Estimated by a model fitted to DFT

Calculations on one In atom in place of a host Zn atom in the first coordination shell of Nb occupying one Zn site in wurtzite ZnO (P63mc) with ML-estimated HSE06 yield a pair binding energy (In_Zn(+1) + Nb_Zn(+2) → In_Zn–Nb_Zn(+3)) of -0.84 eV. With ML-predicted HSE06, we obtain for Fe in place of one Ga atom paired with Ti in place of one Ga atom in β-Ga2O3 a pair binding energy (Fe_Ga(-1) + Ti_Ga(0) → Fe_Ga–Ti_Ga(-1)) of 0.04 eV. With estimated HSE06, we obtain for Fe on Sr's site next to Si on Sr's site in antiferrodistortive SrTiO3 a reaction energy gain for Fe_Sr(+1) + Si_Sr(+2) → Fe_Sr–Si_Sr(+3) of 0.15 eV. With ML-HSE06, we obtain for carbon at an oxygen site paired with a silicon atom at an interstitial site in low quartz (SiO2) (remark: shallow levels aren't counted) a E(+2/+1) − E_VBM of 2.02 eV. Calculations on P on O's site next to S on O's site in corundum (Al2O3) with estimated HSE06 (remark: shallow levels aren't counted) yield a +5/+3 charge-state transition energy above the VBM of 0.91 eV. Calculations on N migration by the interstitial mechanism in CaF2 (Fm-3m) (fluorite-type, charge -3) with ML-HSE06 yield a kinetic barrier to long-range diffusion of 1.77 eV. With ML-estimated HSE06, we obtain for Fe at a site normally held by W with substitutional Al on the W site as its nearest neighbour in bulk 2H-WS2 a binding energy (positive if they attract) (Al_W(-1) + Fe_W(0) → Al_W–Fe_W(-1)) of 0.05 eV. Calculations on the Cu_Hf-Se_O complex in monoclinic HfO2 (P21/c) with ML-predicted HSE06 yield a binding energy (attraction positive) for Cu_Hf(-2) + Se_O(0) → Cu_Hf–Se_O(-2) of 1.67 eV. Calculations on the first-neighbour pair formed by substitutional Si on the Zr site and a single Ni interstitial in monoclinic ZrO2 (P21/c) with ML-HSE06 yield a fixed-charge binding energy (q = +3) of 1.32 eV. With ML-estimated HSE06, we obtain for Li on Be's site next to a vacancy of Be in wurtzite BeO (P63mc) (remark: shallow levels aren't counted) a +1/0 thermodynamic level below the CBM of 8.87 eV. With ML-predicted HSE06, we obtain for P on Zn's site next to Sn on Ga's site in crystalline InGaZnO4, with Ga and Zn ordered in rows a binding energy with pair and constituents neutral of -0.15 eV. With ML-estimated r2SCAN, we obtain for the Sb interstitial carrying total charge +1 in orthorhombic YF3 a migration barrier of 0.85 eV.